rubidium hexafluoroarsenate(V) (RbAsF6) (#163); ML-DFT (r2SCAN); elastic shear modulus 7.0 GPa
AgNbO3/Ba0.5Sr0.5TiO3 interface (substrate: NaTaO3(001)); an ML model of a dielectric-dependent hybrid + SOC (remark: this method failed a lab check); valence band offset of AgNbO3 with respect to Ba0.5Sr0.5TiO3 0.65 eV
YH2 on AlGaN2(10-10); ML-DFT (r2SCAN); interfacial energy per unit area (γ_int) 0.52 J m⁻²
LaV2O6(IO3) (Pbcm), interstitial H; ML-r2SCAN with HSE06 band edges (remark: further charges may be stable); charge-state transition level (1+/0) referenced to the VBM 2.57 eV
amorphous Cu-La-Ti-Nb alloy (25 at.% La, 17 at.% Ti and 11 at.% Nb, balance Cu); ML-DFT (r2SCAN) (remark: a learned potential made the glass; the modulus is about 15% above a fully relaxed glass's); E-modulus 51.0 GPa
niobium(II) oxide (NbO) (#194), (10-10) surface plane; an ML model of the study of adsorption in HSE06 (starting from r2SCAN's structures); HSE06-calculated hydrogen adsorption energy ΔE_H -0.78 eV
Y5HoN6 (#12); ML-DFT (r2SCAN); isotopically pure average lattice thermal conductivity at 300 K (r2SCAN, BTE) 9.2 W/mK
Sr6Hf2N6BrF (#225); ML-DFT (r2SCAN); formation energy per atom -1.68 eV/atom
LiBa2InO4 (#144); ML-r2SCAN0; ion-clamped dielectric constant 3.36
Cd(0001) on Si3N4(10−10) (β-silicon nitride structure); ML-r2SCAN+rVV10 (remark: this method failed a lab check); work of separation W_sep 1.28 J m⁻²
Nb5N9 (#187); ML-DFT (r2SCAN); bulk modulus B 277 GPa
ThW6S8 (#148); ML-DFT (r2SCAN); hole mass 1.34 m_e
HfCu3(102) surface (#59); ML-DFT (r2SCAN); H2O adsorption energy (r2SCAN) -1.06 eV
NH4ScBr4 (#62); ML-r2SCAN+rVV10; average electron effective mass 6.3 m_e
HgGeCO5 (#15); ML-DFT (r2SCAN); ion-clamped dielectric constant (r²SCAN) 3.93
Ca in Cu at 700 K; ML-DFT (r2SCAN); Gibbs free energy of grain boundary segregation -1.35 eV